Surrogate-model predictions

Compound; Theory; Remark; Result
Fm-3m K2Se(111)/P63mc GaN(10-10) interface; ML-r2SCAN+rVV10; -; separation work 0.69 J/m²
Pnma Cr3C2(001) on P63/mcm Nb5N6(10-12); ML-r2SCAN+rVV10; -; separation work 3.49 J/m²
K(110) in contact with rutile-type MgF2(110); ML-r2SCAN+rVV10; this method failed a lab check: a work of adhesion's change between two substrates; ideal work of separation (W_sep) 0.43 J/m²
Fm-3m SrS(100)/P213 FeSi(110) interface; ML-r2SCAN+rVV10; -; separation work 0.83 J/m²
F-43m InP(111)A/F-43m ZnSe(111)B interface; ML-r2SCAN+rVV10; -; separation work 1.76 J/m²
R-3m Y2C(10-14) on Pm-3m FeRh(100); ML-r2SCAN+rVV10; -; separation work 2.84 J/m²
P63/mmc MoTe2(0001)/R-3m BaGeF6(11-20) interface; ML-r2SCAN+rVV10; -; separation work 0.21 J/m²
F-43m GaP(111)A/R-3m Sb2Te3(0001) interface; ML-r2SCAN+rVV10; -; separation work 0.44 J/m²